Estimated by a model fitted to DFT

Task: estimate the ML-r²SCAN+rVV10 result for Fm-3m Pd(100) on Fm-3m HgF2(111) (remark: this method failed a lab check: work of separation).
Answer: ideal work of separation 1.38 J/m^2